Surrogate-model predictions

Task: estimate the surrogate DFT-HSE06 result for the titanium-beryllium pair ($\mathrm{Ti_{Sn}}$–$\mathrm{Be_{i}}$) in rutile stannic oxide [P4$_2$/mnm].
Answer: binding energy E$_b$ for ($\mathrm{Ti_{Sn}}$-$\mathrm{Be_{i}}$)$^{••}$ formed from $\mathrm{Ti_{Sn}}^{×}$ + $\mathrm{Be_{i}}^{••}$ (positive = bound) 0.36 eV

Q: What does surrogate DFT-HSE06 give for the iron-tin pair (FeSi–SnSi) in hafnon (hafnium orthosilicate)?
A: The binding energy E$_b$ for Fermi level in the middle of the gap (positive = bound) is 0 eV.

Task: estimate the surrogate DFT-HSE06 result for the calcium-lanthanum pair (CaLa–LaO) in hexagonal lanthana [P-3m1].
Answer: binding energy E$_b$ for ($\mathrm{Ca_{La}}$-$\mathrm{La_{O}}$)$^{••••}$ formed from $\mathrm{Ca_{La}}$′ + $\mathrm{La_{O}}^{•••••}$ (positive = bound) 1.71 eV

Q: What does ML-predicted DFT-HSE06 give for vanadium (V, which isn't a vacancy) on Si's site next to interstitial Ni in 4H-SiC [P63mc]?
A: The binding energy E$_b$ for neutral pair from neutral constituents (positive = bound) is 0.79 eV.

Q: What does ML-DFT-HSE06 give for the calcium-zirconium pair ($\mathrm{Ca_{Hf}}$–$\mathrm{Zr_{i}}$) in ordered Hf$_{0.5}$Zr$_{0.5}$O$_2$ [Pc] (an ordered alloy)?
A: The binding energy E$_b$ for ($\mathrm{Ca_{Hf}}$-$\mathrm{Zr_{i}}$)′′′′ formed from $\mathrm{Ca_{Hf}}$′′ + $\mathrm{Zr_{i}}$′′ (positive = bound) is -0.1 eV.

Q: What does ML-estimated DFT-HSE06 give for the sulfur-oxygen pair ($\mathrm{S_{O}}$–$\mathrm{O_{i}}$) in corundum (aluminum oxide)?
A: The binding energy E$_b$ for Fermi level at the conduction band minimum (positive = bound) is 0.48 eV.

Q: What does estimated DFT-HSE06 give for the beryllium-fluorine pair ($\mathrm{Be_{i}}$–$\mathrm{F_{i}}$) in ceria (cerium dioxide)?
A: The binding energy E$_b$ for ($\mathrm{Be_{i}}$-$\mathrm{F_{i}}$)$^{•}$ formed from $\mathrm{Be_{i}}^{••}$ + $\mathrm{F_{i}}$′ (positive = bound) is 0.8 eV.

Q: What does estimated DFT-HSE06 give for the silver-phosphorus pair (AgSi–PSi) in silicon?
A: The binding energy E$_b$ for ($\mathrm{Ag_{Si}}$-$\mathrm{P_{Si}}$)$^{•}$ formed from $\mathrm{Ag_{Si}}^{×}$ + $\mathrm{P_{Si}}^{•}$ (positive = bound) is 0.68 eV.

Q: What does ML-DFT-HSE06 give for the lithium-nitrogen pair ($\mathrm{Li_{In}}$–$\mathrm{N_{i}}$) in indium(III) phosphide?
A: The binding energy E$_b$ for ($\mathrm{Li_{In}}$-$\mathrm{N_{i}}$)$^{×}$ formed from $\mathrm{Li_{In}}$′ + $\mathrm{N_{i}}^{•}$ (positive = bound) is 1.44 eV.

Task: estimate the estimated DFT-HSE06 result for the fluorine-nitrogen pair (FGe–NGe) in germanium.
Answer: binding energy E$_b$ for ($\mathrm{F_{Ge}}$-$\mathrm{N_{Ge}}$)$^{•}$ formed from $\mathrm{F_{Ge}}^{•}$ + $\mathrm{N_{Ge}}^{×}$ (positive = bound) 2.64 eV

Task: estimate the ML-estimated DFT-HSE06 result for the fluorine-iron pair (FO–FeHf) in monoclinic hafnia [P2$_1$/c].
Answer: binding energy E$_b$ for neutral pair from neutral constituents (positive = bound) 4.89 eV

Task: estimate the estimated DFT-HSE06 result for Fe on Ga's site next to W on Ga's site in β-Ga2O3 [C2/m].
Answer: binding energy E$_b$ for neutral pair from neutral constituents (positive = bound) 0.25 eV

Q: What does ML-DFT-HSE06 give for the chlorine-beryllium pair ($\mathrm{Cl_{O}}$–$\mathrm{Be_{i}}$) in monoclinic zirconium dioxide?
A: The binding energy E$_b$ for Fermi level at the conduction band minimum (positive = bound) is 0.46 eV.

Task: estimate the surrogate DFT-HSE06 result for Se on N's site next to interstitial Li in wurtzite GaN [P63mc].
Answer: binding energy E$_b$ for ($\mathrm{Se_{N}}$-$\mathrm{Li_{i}}$)$^{••}$ formed from $\mathrm{Se_{N}}^{•}$ + $\mathrm{Li_{i}}^{•}$ (positive = bound) -0.35 eV

Q: What does ML-predicted DFT-HSE06 give for the carbon-chlorine pair ($\mathrm{C_{O}}$–$\mathrm{Cl_{i}}$) in rutile titania [P4$_2$/mnm]?
A: The binding energy E$_b$ for ($\mathrm{C_{O}}$-$\mathrm{Cl_{i}}$)$^{••••}$ formed from $\mathrm{C_{O}}^{••••}$ + $\mathrm{Cl_{i}}^{×}$ (positive = bound) is 0.66 eV.

Task: estimate the ML-DFT-HSE06 result for the tin-hydrogen pair ($\mathrm{Sn_{Mg}}$–$\mathrm{H_{i}}$) in magnesia.
Answer: binding energy E$_b$ for Fermi level in the middle of the gap (positive = bound) -0.87 eV

Q: What does estimated DFT-HSE06 give for Ba on C's site next to Cd on C's site in C [Fd-3m]?
A: The binding energy E$_b$ for ($\mathrm{Ba_{C}}$-$\mathrm{Cd_{C}}$)′ formed from $\mathrm{Ba_{C}}^{×}$ + $\mathrm{Cd_{C}}$′ (positive = bound) is 5.89 eV.

Task: estimate the surrogate DFT-HSE06 result for the gallium-yttrium pair (GaIn–YIn) in c-indium(III) oxide.
Answer: binding energy E$_b$ for Fermi level at the host's own trapped hole's level (positive = bound) 0.15 eV

Task: estimate the ML-estimated DFT-HSE06 result for the arsenic-carbon pair (AsTe–CZn) in zinc telluride.
Answer: binding energy E$_b$ for Fermi level at the conduction band minimum (positive = bound) -0.37 eV

Q: What does ML-DFT-HSE06 give for B on Zn's site next to interstitial N in zinc-blende ZnS?
A: The binding energy E$_b$ for ($\mathrm{B_{Zn}}$-$\mathrm{N_{i}}$)$^{•}$ formed from $\mathrm{B_{Zn}}^{•}$ + $\mathrm{N_{i}}^{×}$ (positive = bound) is 0.94 eV.

Q: What does ML-predicted DFT-HSE06 give for the calcium-hafnium pair (CaLa–HfLa) in rhombohedral LAO [R-3c]?
A: The binding energy E$_b$ for ($\mathrm{Ca_{La}}$-$\mathrm{Hf_{La}}$)$^{••}$ formed from $\mathrm{Ca_{La}}^{•}$ + $\mathrm{Hf_{La}}^{•}$ (positive = bound) is 0.15 eV.

Task: estimate the ML-DFT-HSE06 result for the niobium-silicon pair (NbCu–SiCu) in cuprite copper(I) oxide.
Answer: binding energy E$_b$ for ($\mathrm{Nb_{Cu}}$-$\mathrm{Si_{Cu}}$)$^{•••}$ formed from $\mathrm{Nb_{Cu}}^{••}$ + $\mathrm{Si_{Cu}}^{•}$ (positive = bound) -0.93 eV

Task: estimate the ML-DFT-HSE06 result for the lanthanum-silicon pair (LaW–SiW) in 2H-tungsten diselenide.
Answer: binding energy E$_b$ for ($\mathrm{La_{W}}$-$\mathrm{Si_{W}}$)′ formed from $\mathrm{La_{W}}$′ + $\mathrm{Si_{W}}^{×}$ (positive = bound) 0.87 eV

Q: What does estimated DFT-HSE06 give for the beryllium-iron pair (BeAl–FeAl) in aluminum nitride?
A: The binding energy E$_b$ for Fermi level at the conduction band minimum (positive = bound) is -0.43 eV.